Estimated by a model fitted to DFT

An O antisite on the Hf site adjacent to interstitial Cu in monoclinic HfO₂ (P2₁/c) was studied in surrogate hybrid DFT (HSE06) (remark: shallow levels aren't counted), where its transition level above valence band (+1/0) equals 2.8 eV.
Within ML-hybrid DFT (HSE06), Lu on Ga's site next to interstitial H in wurtzite GaN (P63mc) is found to have a binding energy (positive if they attract) (Lu_Ga(0) + H_i(+1) → Lu_Ga–H_i(+1)) of 0.52 eV.
Within estimated hybrid DFT (HSE06), a K-on-Zr substitution adjacent to a Si-on-Zr substitution in monoclinic ZrO₂ is found to have a binding energy (positive if they attract) (K_Zr(-1) + Si_Zr(0) → K_Zr–Si_Zr(-1)) of 1.78 eV.
Within ML-estimated hybrid DFT (HSE06), Cd on Al's site next to interstitial Fe in theta-Al2O3 (C2/m) is found to have a binding energy (positive if they attract) (Cd_Al(-1) + Fe_i(+2) → Cd_Al–Fe_i(+1)) of 1.48 eV.
Within ML-predicted hybrid DFT (HSE06), a Sr-on-Ga substitution adjacent to an O self-interstitial in monoclinic Ga₂O₃ is found to have a binding energy (positive if they attract) (between neutral defects) of 1.59 eV.
Within estimated hybrid DFT (HSE06), a La-on-Al substitution adjacent to a Mg-on-Al substitution in wurtzite AlN (P6₃mc) is found to have a binding energy (positive if they attract) (Fermi level at the valence band's top) of 0.43 eV.
Within ML-hybrid DFT (HSE06), a single vacancy adjacent to interstitial Co in diamond (C) (remark: shallow levels aren't counted) is found to have a transition level above valence band (+1/0) of 0.63 eV.
Ca on W's site next to O on Se's site in 2H-WSe2 (P63/mmc) was studied in ML-hybrid DFT (HSE06) (remark: shallow levels aren't counted), where its transition level above valence band (-2/-3) equals 1.2 eV.
A Sb-on-Y substitution adjacent to interstitial H in cubic Y₂O₃ (Ia3̄) was studied in estimated hybrid DFT (HSE06), where its binding energy (positive if they attract) (Fermi level at mid-gap) equals 0.09 eV.
Within surrogate DFT (r2SCAN), interstitial Mo diffusion in rutile GeO₂ (q = +2) is found to have a migration barrier of 1.8 eV.
Within ML-predicted hybrid DFT (HSE06), a Sb-on-Zr substitution adjacent to a W-on-Zr substitution in HfZrO₄ (Pc) (alloy in an ordered configuration) (remark: shallow levels aren't counted) is found to have a transition level above valence band (+1/-1) of 3.94 eV.
Within surrogate hybrid DFT (HSE06), a P-on-Si substitution adjacent to a Sb-on-Si substitution in beta-Si₃N₄ (P6₃/m) is found to have a binding energy (positive if they attract) (Fermi level at the valence band's top) of -0.5 eV.
A Be-on-Zn substitution adjacent to a Si-on-Zn substitution in cubic ZnS was studied in ML-estimated hybrid DFT (HSE06) (remark: shallow levels aren't counted), where its transition level above valence band (+2/0) equals 2.41 eV.
Within surrogate DFT (r2SCAN), interstitial Mo diffusion in zinc-blende InP (q = 0) is found to have a migration barrier of 0.97 eV.
Interstitial H diffusion in rhombohedral LaAlO₃ (q = +1) was studied in ML-DFT (r2SCAN), where its migration barrier equals 0.49 eV.
Within ML-estimated hybrid DFT (HSE06), an I-on-O substitution adjacent to a Zn antisite on the O site in zincite (ZnO) (remark: shallow levels aren't counted) is found to have a transition level above valence band (+5/+3) of 0.51 eV.